## orthorhombic CGaSTeY4 (space group Amm2)
ML-DFT (r2SCAN) results
shear modulus: 52 GPa

## triclinic Cr2F12Mg (space group P-1)
ML-r2SCAN+rVV10 results
shear modulus: 17.8 GPa